The following values are all machine-learning estimates of the named functional's results, rather than calculations or measurements. Some random noise has been added.

For reference, the ML-r2SCAN+rVV10 impurity-modified work of separation for TiAl(101) on polar orthorhombic hafnia-type HfO2(210) with S impurities at 9.6e14 cm⁻² trapped beneath the film (remark: this method failed a lab check: a work of adhesion's change between two substrates) is 1.3 J/m².
The ML-HSE06 number for the neutral-state binding energy of the nearest-neighbour configuration of the Mo_Ga substitutional defect and Ru at a site normally held by Ga in zinc-blende GaAs is about 0.6 eV.
Within ML-HSE06, the neutral-state binding energy for a complex of interstitial Cu and the Zn_i defect at nearest-neighbour separation in germanium comes to 0.7 eV.
The ML-r2SCAN dopant segregation energy (positive if the dopant prefers the semiconductor interior to every interface site) for an extra Ag atom between lattice sites at the buried interface of Ir2Si-covered Si(110) (remark: an idealized interface) is -1.9 eV.
The relaxed film-substrate work of separation that ML-r2SCAN assigns to Pd(111) on Si2N2O(110) (sinoite structure) with Ti impurities at 1.2e15 cm⁻² between them (remark: not checked against measurements) is 2.5 J/m².
For the bulk-to-interface transfer energy (dopant energy at the best interface site minus that in the semiconductor) for As on the Ge sublattice located at the Ge(110)/Ru (hcp) boundary (remark: an idealized interface), the ML-r2SCAN value is -0.99 eV.
With the ML-r2SCAN functional, the energy of segregation (dopant at the optimal interface site minus dopant in the semiconductor) for an interstitial Pd atom at the Y2Au (relaxed from COD 2018284)/Si(001) interface (remark: an idealized interface) works out to about -2.55 eV.
The short answer is that the ML-r2SCAN interface segregation energy for Cl at an interstitial site in the interfacial region of WSi2/Ge(110) (remark: an idealized interface) is -2.9 eV.
For the separation energy per unit area (after relaxation, impurity kept on the side that minimizes the energy) of the RuAl(110)-on-Re-ended ReB2(0001) (rhenium diboride structure) interface carrying 0.69 ML of Al (remark: this method has passed no lab check, and failed one on pairs that react), ML-r2SCAN+rVV10 yields 3.9 J/m².
What does ML-HSE06 give for the pair binding strength (energy by which the neutral pair lies below its separate neutral constituents) of the 1NN complex of an interstitial Li atom with one Zn atom in an interstitial position in zinc-blende InP? 0.7 eV.
According to ML-HSE06, the sequential binding energy (energy with which the preformed neutral cluster holds one further neutral interstitial) for one Hf atom in an interstitial position added to a single S3V defect in germanium equals 3.27 eV.
The ML-HSE06 functional places the interstitial binding energy (relative to the existing neutral cluster and a distant neutral interstitial, positive if bound) for a single InV defect in germanium after capturing one Cu atom in an interstitial position at 2.87 eV.
According to ML-HSE06, the binding energy (neutral pair relative to its separate neutral parts, positive if bound) for W on the Ge sublattice paired with a vacancy at nearest-neighbour distance in germanium equals 1.9 eV.
For the K(110)/calcium hexaboride-type YB6(111) boundary decorated with 2.25 ML of F (remark: this method has passed no lab check, and failed one on pairs that react), the work of separation after relaxation at the ML-r2SCAN+rVV10 level of theory is 0.8 J/m².
The ML-HSE06 number for the neutral-pair binding energy (positive when the pair is more stable than its separate neutral parts) of P substituting for C paired with vanadium occupying one C site at nearest-neighbour distance in C is 1.4 eV.
We consider the amorphous Hf2La2O7/Si(001) interface with an extra Sc atom between lattice sites (remark: an idealized interface; a learned potential made the glass), for which the ML-r2SCAN bulk-to-interface segregation energy is -2.56 eV.
Using ML-r2SCAN+rVV10, we find that the relaxed work of separation for Nb(110) on Ta2B(101) (CuAl2 structure) with F at an areal density of 4.6 nm^-2 where the two meet (remark: this method has passed no lab check, and failed one on pairs that react) is 2.6 J/m2.
Going by ML-r2SCAN, the separation energy per unit area (after relaxation, impurity kept on the side that minimizes the energy) for an interface holding Si at a dose of 9.1e14 cm^-2 between Fe(110) and NaCl(110) (rock salt structure) (remark: not checked against measurements) should be about 0.2 J/m².
